A fitted model's guesses (not simulated directly)

At the ML-r²SCAN level, an Ir₃Lu/amorphous hafnium oxide gate stack (remark: a learned potential made the glass; this method failed a lab check) shows an eWF of 4.04 eV.
At the ML-r²SCAN+rVV10 with HSE06 band edges level, monolayer BiOBr on Ru(0001) (remark: this method failed a lab check) shows a Schottky barrier Φn of -0.49 eV.
At the ML-r²SCAN+rVV10 level, the nickel(111)/calcium titanate (001) interface (remark: this method failed a lab check) shows an interfacial cleavage energy of 1.31 J m⁻².
According to ML-r²SCAN, GaAgSn (P63mc) has an intrinsic resistivity at 300 K of 19.1 μΩ-cm.
At the ML model of a dielectric-dependent hybrid + SOC level, the interface of β-Ga₂O₃ with β-AlIn₀.₂₅Ga₀.₇₅O₃, pseudomorphic on β-Al₀.₇₅Ga₁.₂₅O₃(010) (remark: this method failed a lab check) shows a VBM of β-Ga₂O₃ relative to β-AlIn₀.₂₅Ga₀.₇₅O₃ of 0.06 eV.
According to ML-r²SCAN, Tb₂Ti₂O₅S₂ (I4/mmm, no. 139) (evaluated at temperature T = 300 K) has a lattice contribution to thermal conductivity in the isotopically pure limit of 6.4 W/m·K.
According to ML-r²SCAN, As₃Te (I-42m, no. 121) has a bulk modulus K of 26.4 GPa.
At the ML-r²SCAN level, YAlTe₃ (Ama2, no. 40) shows a predicted electronic band gap of 1.41 eV.